Ce5YP6 (space group C2/m) by ML-r²SCAN => degree of spin polarisation at the Fermi energy 64 %
Ni4Sc6O19 (space group I23) by ML-r²SCAN => degree of spin polarisation at the Fermi energy -28 %